Machine-learning estimates, not calculations

ML-predicted hybrid DFT (HSE06) run on HfZrO4 (space group Pc), La on Zr's site next to interstitial Cr, an ordered alloy finished: E_bind (La_Zr′ + Crᵢ•••• → (La_Zr-Crᵢ)•••, energy cost of separating the pair) = 0.95 eV
estimated hybrid DFT (HSE06) run on alpha-Al₂O₃, vacancy-vacancy pair (V_Al–V_Al) finished: E_bind (V_Al× + V_Al• → (V_Al-V_Al)•, energy cost of separating the pair) = 1.28 eV
ML-estimated hybrid DFT (HSE06) run on 4H-SiC (space group P63mc), As on C's site next to Cu on C's site finished: E_bind (As_C• + Cu_C× → (As_C-Cu_C)•, energy cost of separating the pair) = 0.28 eV
surrogate hybrid DFT (HSE06) run on monoclinic HfO2 (space group P21/c), In on Hf's site next to a vacancy of Hf finished: E_bind (neutral pair from neutral constituents, energy cost of separating the pair) = 0.8 eV
ML-estimated hybrid DFT (HSE06) run on Si-I, Na-F pair (Naᵢ–Fᵢ) finished: E_bind (neutral pair from neutral constituents, energy cost of separating the pair) = 1.5 eV
surrogate hybrid DFT (HSE06) run on monoclinic ZrO2 (space group P21/c), Sn on Zr's site next to Ti on Zr's site finished: E_bind (neutral pair from neutral constituents, energy cost of separating the pair) = 0.11 eV
ML-predicted hybrid DFT (HSE06) run on zinc-blende InP, Ta-Be pair (Ta_In–Be_In) finished: E_bind (Be_In′ + Ta_In•• → (Be_In-Ta_In)•, energy cost of separating the pair) = 0.54 eV
estimated hybrid DFT (HSE06) run on wurtzite GaN (space group P63mc), Mn on Ga's site next to Nb on Ga's site finished: E_bind (Mn_Ga× + Nb_Ga•• → (Mn_Ga-Nb_Ga)••, energy cost of separating the pair) = 0.34 eV